Estimated by a model fitted to DFT

Task: estimate the ML-HSE06 hybrid DFT result for interstitial antimony diffusion in fluorite-type CaF2 in Fm-3m (3+ charge state).
Answer: migration barrier 2.09 eV

Q: What does ML-estimated HSE06 hybrid DFT give for Si migration by the interstitial mechanism in YOF in R-3m (rhombohedral, charge 0)?
A: The migration barrier is 1.35 eV.

Task: estimate the ML-estimated r2SCAN meta-GGA result for interstitial arsenic diffusion in cuprite Cu2O in Pn-3m (3+ charge state).
Answer: migration barrier 0.9 eV

Task: estimate the surrogate r2SCAN meta-GGA result for interstitial boron diffusion in zinc-blende GaP in F-43m (neutral charge state).
Answer: migration barrier 0.88 eV

Task: estimate the surrogate HSE06 hybrid DFT result for I migration by the interstitial mechanism in WSe2 in P63/mmc (bulk 2H, charge -1).
Answer: migration barrier 1.39 eV

Q: What does surrogate r2SCAN meta-GGA give for diffusion of scandium-site carbon via scandium vacancies in bixbyite Sc2O3 in Ia-3 (2- charge state)?
A: The migration barrier is 2.56 eV.

Q: What does ML-r2SCAN meta-GGA give for O migration by the vacancy mechanism in Ge in Fd-3m (diamond-cubic, on Ge's site, paired with a vacancy of Ge, charge -2)?
A: The migration barrier is 1.28 eV.

Task: estimate the ML-estimated r2SCAN meta-GGA result for interstitial phosphorus diffusion in wurtzite AlN in P63mc (3+ charge state).
Answer: migration barrier 1.58 eV

Q: What does ML-predicted r2SCAN meta-GGA give for diffusion of cobalt-site potassium via cobalt vacancies in hcp Co in P63/mmc?
A: The migration barrier is 1.54 eV.

Q: What does ML-estimated r2SCAN meta-GGA give for Y migration by the interstitial mechanism in ZnTe in F-43m (zinc-blende, charge +3)?
A: The migration barrier is 1.39 eV.

Task: estimate the ML-estimated HSE06 hybrid DFT result for diffusion of silicon-site hafnium via silicon vacancies in 4H-SiC in P63mc (2- charge state).
Answer: migration barrier 3.7 eV

Task: estimate the surrogate r2SCAN meta-GGA result for diffusion of tantalum-site chlorine via tantalum vacancies in bcc Ta in Im-3m.
Answer: migration barrier 1.18 eV